Learned estimates of DFT results

Formula  Symmetry  Functional  Im ε$_{inter}$ at ħω = 0.5 eV
CoBa$_{4}$N  C2/c, no. 15  ML-DFT (r2SCAN)  26